Estimates, from a fitted model

Columns: ML-estimated coefficient of linear thermal expansion [ppm/K]; ML-estimated bulk modulus K [GPa]; ML-estimated melting temperature [K]; ML-estimated characteristic Debye temperature [kelvin]
Br5As3B: 31, 10.4, 371, 123
ScTiSi2: 11, 119, 2000, 610
Na0.98La0.5Co0.5O2: 14, 99, 1582, 426
Tb3.6Eu0.4Si2S3O7: 7.8, 125, 1896, 385
Sn4Mo: 13, 77, 1038, 234
K3V5H24O26 (P-1, no. 2): 25, 23.7, 523, 334
V13N2: 7.6, 200, 1863, 450
Nd2Si2Se7: 12, 44.3, 1305, 221